| crystal | space group | functional | refractive index at 589 nm for light polarized along c |
|---|---|---|---|
| Ba2SrB6O12 | R-3c | ML-r²SCAN shifted to the HSE06 gap | 1.58 |
| K2LiGaP2 | Ibam, no. 72 | ML-r²SCAN shifted to the HSE06 gap | 2.90 |
| Na5Sr2Ag3Sb4 | R-3m | ML-r²SCAN+rVV10 shifted to the HSE06 gap | 3.90 |
| Ni2CuUO6 | I4/mmm, no. 139 | ML-r²SCAN shifted to the HSE06 gap | 2.35 |
| K3RbTi2Br10O | P21/c | ML-r²SCAN+rVV10 shifted to the HSE06 gap | 2.03 |
| Zr2Mn2H9Se2O2 | C2/c, no. 15 | ML-r²SCAN+rVV10 shifted to the HSE06 gap | 2.89 |
| TlSn2SbO8 | Cmmm, no. 65 | ML-r²SCAN shifted to the HSE06 gap | 2.14 |
| CdMn3Br8 | R-3m, no. 166 | ML-r²SCAN+U shifted to the HSE06 gap | 1.97 |